Estimates, from a fitted model

# ML-estimated Debye temperature θ_D [K]; ML-estimated thermal conductivity k [W/(cm K)]; ML-estimated volume per atom [Å³]
LuV2Ga20: 276 0.129 17.4
Cd0.75Sn0.25 (I41/amd): 143 0.65 23
S0.9Ga0.1 (Pbcn, orthorhombic): 200 0.0206 25
CeGeNi4: 335 0.140 14.4
RbSi3Au: 331 0.294 21
Te2AuF: 158 0.0104 23
LuNi0.68Si3.08Ge0.05: 468 0.219 16.2
ScNiC2: 654 0.232 10.5
Ni4Sb2.93Sn9.07: 245 0.323 22
AlGeH9C3Cl2O: 240 0.0178 12.7
Ca3Cu3GeAs7: 262 0.063 20
HfVLa: 167 0.0410 24
NiSiS: 516 0.085 14.1
Ba3TiAl3Ge2B2: 307 0.0179 23
Pr2Ir2S7: 307 0.0329 19.5
Na2GeP2: 299 0.0286 23
Fe3Al9Sn: 485 0.090 15.0
ZrS0.5W1.5O8: 340 0.0361 16.6
K3SmBi2: 146 0.0096 40
SrSb (P6_3/mmc, hexagonal): 214 0.0186 36
H3Zn2SbO6: 414 0.0261 9.7
Li0.98Na0.02I: 197 0.0095 27
SrO2As2: 277 0.0225 18.9
TaAlPd2: 207 0.109 15.2
Si4Fe (I4_1/acd, tetragonal): 669 0.115 13.6
YAgSb: 248 0.0148 24
NdRuPd: 208 0.143 18.8
DyNiGe3 (Cmmm, orthorhombic): 299 0.198 17.8
CdZrPt2Sb2: 230 0.0207 22
La3Ni2Fe2N3: 296 0.0411 15.8
LaSn2: 218 0.118 29
Yb5In17Fe4Si6Ge: 239 0.0409 21